ML-r2SCAN meta-GGA gives Y2Co6B7Ir5Rh2 [P-43n] an ε2^inter(3 eV) of 14.5.
ML-r2SCAN meta-GGA gives Co3Y3C4N2 [P4/mmm] an average interband ε₂ between 800 and 2500 nm of 15.8.
ML-r2SCAN meta-GGA predicts that Sc3Se2S [P-3m1] has a transverse elastic wave velocity vt of 3.15 km s⁻¹.
ML-r2SCAN meta-GGA predicts that YCaB12 [P4/mmm] has an elastic modulus c66 of 63.1 GPa.
ML-r2SCAN meta-GGA gives NiCrAs2 [P-3m1] (remark: probably metallic, and in good metals electrons carry most of the heat) a κ_min of 1.00 W/m-K.
ML-r2SCAN + spin-orbit coupling predicts that BaHg2Te2Se6 [P-1] has a r2SCAN-calculated gap including spin-orbit effects of 0.82 eV.
ML-r2SCAN meta-GGA gives Sc2O2Se [P-3m1] a calculated density of 4.63 g/cm^3.
ML-r2SCAN+rVV10 gives Im-3m Li(110) on Fm-3m Pd(111) a Φ(Li) − Φ(Pd) of -2.06 eV.
ML-r2SCAN meta-GGA predicts that CuLa3SiS7 [P63] (temp. 300 K) has a ρc_v of 1.65 MJ/(m³ K).
ML-r2SCAN+U predicts that Sr6MnYB6O18 [P-1] has a normalized volume derivative of the magnetic moment, (V/M)(dM/dV) of 0.13.
ML-HSE06 hybrid DFT gives K2Li2HfO4 [P42/mcm] a volume of 14.9 Å³/atom.
ML-r2SCAN+rVV10 predicts that SbIO2F6 [P2/c] has a vibrational Helmholtz energy A_vib at 100 K of 52.9 meV/atom.